Cr13Pd3 (space group #38); ML-DFT-r2SCAN; plasma frequency 2.10 eV
Al4CoNiIr (space group #166); ML-DFT-r2SCAN; plasma frequency 4.43 eV
Ca2KPd3Ga4 (space group #115); ML-DFT-r2SCAN; plasma frequency 4.56 eV
V3As5 (space group #65); ML-DFT-r2SCAN; plasma frequency 2.34 eV
MgTa2In2Pd (space group #12); ML-DFT-r2SCAN; plasma frequency 3.57 eV
Y3Mg3Pd2Al (space group #189); ML-DFT-r2SCAN; plasma frequency 3.62 eV
YAg8Ga2 (space group C2/m); ML-DFT-r2SCAN; plasma frequency 4.69 eV
Ba12P7 (space group #174); ML-DFT-r2SCAN; plasma frequency 0.61 eV
Nb4AuC2As (space group #187); ML-DFT-r2SCAN; plasma frequency 3.55 eV
Dy2Ni2In (space group #65); ML-DFT-r2SCAN; plasma frequency 4.43 eV
EuRu2Ge2 (space group #139); ML-DFT-r2SCAN; plasma frequency 3.37 eV
GeMo9P2Pb2 (space group #139); ML-DFT-r2SCAN; plasma frequency 3.61 eV
Pd4Ag3Ga (space group #139); ML-DFT-r2SCAN; plasma frequency 5.42 eV
Hf9Re4As (space group P63/mmc); an ML model of the bands' velocities (r2SCAN, with PBEsol's spin-orbit correction); plasma energy in r2SCAN 1.68 eV
Mg3Ag12Fe (space group #123); ML-DFT-r2SCAN; plasma frequency 5.91 eV
TiCo2Al3 (space group P4/mmm); ML-DFT-r2SCAN; plasma frequency 3.39 eV